Estimated by a model fitted to DFT

Calculations on a complex of substitutional Mo on the Hf sublattice and a Nb_Hf substitution in monoclinic HfO2 with ML-estimated HSE06 (remark: shallow levels aren't counted) yield a position of the 0/-1 level above the VBM of 4.45 eV.